Compound, Symmetry, Method, Resistivity–mean free path product (ρλ) [×10⁻¹⁶ Ω m²]
Cr32Ni3Al, C2/m, ML-r2SCAN meta-GGA, 44.0
Zn4Ag3Rh, "Cmme, No. 67", ML-r2SCAN meta-GGA, 12.3